Properties predicted by machine learning for possibly hypothetical materials (not first-principles results).

| compound | functional | density [g/cm³] |
|---|---|---|
| amorphous Ga19Ge10Si34As18S19 | an ML model of a learned potential | 3.85 |